Machine-learning estimates, not calculations

TaSb2(001) [C2/m] deposited on BaTiF6(01-12) [R-3m] by surrogate r2SCAN+rVV10 (remark: this method failed a lab check: work of separation) → separation work 0.96 J m-2
In(001) [I4/mmm] deposited on Ta2B(101) [I4/mcm] by surrogate r2SCAN+rVV10 → separation work 2.8 J m-2
MgH2(100) [P42/mnm] deposited on InBr(010) [Cmcm] by surrogate r2SCAN+rVV10 → separation work 0.22 J m-2
V2B3(010) [Cmcm] deposited on InN(11-20) [P63mc] by surrogate r2SCAN+rVV10 (remark: this method failed a lab check: work of separation) → separation work 3.06 J m-2
ZrSi2(021) [Cmcm] deposited on PdCoO2(01-15) [R-3m] by surrogate r2SCAN+rVV10 → separation work 3.4 J m-2
Cu(111) bonded to β-gallia-structured Al2O3(100) by surrogate r2SCAN+rVV10 (remark: this method failed a lab check: a work of adhesion's change between two substrates) → ideal work of separation (W_sep) 0.54 J m-2
R-3m GeSb2Te4(0001) on Fm-3m LiCl(100) by surrogate r2SCAN+rVV10 → separation work 0.25 J m-2
LiPb(01-12) [R-3m] deposited on Ga4GeO8(001) [C2/m] by surrogate r2SCAN+rVV10 (remark: this method failed a lab check: work of separation) → separation work 1.51 J m-2
MgI2(01-11) [P-3m1] deposited on CaS(100) [Fm-3m] by surrogate r2SCAN+rVV10 → separation work 0.58 J m-2
Pnna GeAsSe(001) on Fm-3m CsH(100) by surrogate r2SCAN+rVV10 → separation work 0.3 J m-2
Ni(001) on Sr-ended SrSnO3(010) (orthorhombic perovskite structure) by surrogate r2SCAN+rVV10 (remark: this method failed a lab check: a work of adhesion's change between two substrates) → ideal work of separation (W_sep) 1.27 J m-2
HfRu(111) [Pm-3m] deposited on NaHoS2(0001) [R-3m] by surrogate r2SCAN+rVV10 (remark: this method failed a lab check: work of separation) → separation work 1.64 J m-2
ZrIr3(110) [Pm-3m] deposited on FeSe2(101) [Pnnm] by surrogate r2SCAN+rVV10 (remark: this method failed a lab check: work of separation) → separation work 2.65 J m-2
Ag(111) [Fm-3m] deposited on KF(100) [Fm-3m] by surrogate r2SCAN+rVV10 (remark: this method failed a lab check: work of separation) → separation work 0.32 J m-2
Pm(0001) [P63/mmc] deposited on Li3Sb(110) [Fm-3m] by surrogate r2SCAN+rVV10 (remark: this method failed a lab check: work of separation) → separation work 1.34 J m-2
Ir2Si(001) [Pnma] deposited on Cu2SiSe3(010) [Cc] by surrogate r2SCAN+rVV10 (remark: this method failed a lab check: work of separation) → separation work 2.29 J m-2